Estimates for ideal, clean interfaces

HfTe2(0001) grown on PtAl(111) was studied in ML-r2SCAN+rVV10, where its interfacial work of separation equals 1.32 J/m2.
Within ML-r2SCAN+rVV10, P63/mcm Sc5Ge3(0001) on I4/mmm Pt2Si(101) is found to have an interfacial work of separation of 3.27 J/m2.